Machine-learning estimates, not calculations

F-43m YNiSb(110) on P-4m2 Ga2AsP(112) [zincblende (110)]
functional: surrogate r²SCAN+rVV10
interface separation energy: 1.46 J/m²

MoSi2(101) with a Mg(0001) overlayer
functional: surrogate r²SCAN+rVV10
remark: this method has passed no lab check, and failed one on pairs that react
work of interfacial separation per unit area: 2.08 J/m²

I4/mcm Zr2Ni(110) on Pm-3m YAg(110)
functional: surrogate r²SCAN+rVV10
interface separation energy: 2.52 J/m²

CoPt(100) [P4/mmm]/SrAg5(0001) [P6/mmm] stack
functional: surrogate r²SCAN+rVV10
interface separation energy: 2.73 J/m²